# ML estimates

With ML-r2SCAN meta-GGA, we obtain for Y3GeGa2 in P4/mmm, No. 123 an absorption of a small sphere in water (700 to 1350 nm) of 3.55 μm²/μm³.
Calculations on Al8Zn4Ag3Rh9 in C2/m, No. 12 with ML-r2SCAN meta-GGA yield an absorption of a small sphere in water (700 to 1350 nm) of 5.41 μm²/μm³.
Calculations on Sc5Li4Au in P4/mmm with ML-r2SCAN meta-GGA yield an absorption of a small sphere in water (700 to 1350 nm) of 7.89 μm²/μm³.
Calculations on Ti4Ga3 in I4/mmm, No. 139 with ML-r2SCAN meta-GGA yield an absorption of a small sphere in water (700 to 1350 nm) of 4.74 μm²/μm³.
With ML-r²SCAN+rVV10, we obtain for Ta6Be4Bi12Sb in I-42d an absorption of a small sphere in water (700 to 1350 nm) of 3.76 μm²/μm³.
Calculations on ZrPd7Ga2 in I4/mmm, No. 139 with ML-r2SCAN meta-GGA yield an absorption of a small sphere in water (700 to 1350 nm) of 3.67 μm²/μm³.
Calculations on Ti3W2Ge3 in P63/mcm, No. 193 with ML-r2SCAN meta-GGA yield an absorption of a small sphere in water (700 to 1350 nm) of 4.46 μm²/μm³.
Calculations on Si2Sc9Ga in C2, No. 5 with ML-r2SCAN meta-GGA yield an absorption of a small sphere in water (700 to 1350 nm) of 5.57 μm²/μm³.
Calculations on MnPt5Cu2 in I4/mmm, No. 139 with ML-r2SCAN meta-GGA yield an absorption of a small sphere in water (700 to 1350 nm) of 3.32 μm²/μm³.
Calculations on MnYSc2O4 in P2/m, No. 10 with ML-r2SCAN meta-GGA yield an absorption of a small sphere in water (700 to 1350 nm) of 10.7 μm²/μm³.
Calculations on Sm4Bi2AsP in P2/m, No. 10 with ML-r²SCAN+rVV10 yield an absorption of a small sphere in water (700 to 1350 nm) of 5.71 μm²/μm³.
Calculations on AgAu5V3 in P63/mcm with ML-r2SCAN meta-GGA yield an absorption of a small sphere in water (700 to 1350 nm) of 4.33 μm²/μm³.